Learned estimates of DFT results for known or invented materials (not calculations)

Q: What does ML-r2SCAN give for tetragonal AuTi4Zr2 (I41/amd)?
A: The modulus of elasticity in shear is 45.0 GPa.

Task: estimate the ML-r2SCAN+rVV10 result for cubic C2Sn (Pa-3).
Answer: modulus of elasticity in shear 66 GPa